Surrogate-model predictions for materials that may not exist (not first-principles results).

At the ML-HSE level, ordered LaI<sub>2.5</sub>Cl<sub>0.5</sub> (Pm) shows an estimated band gap of 3.35 eV.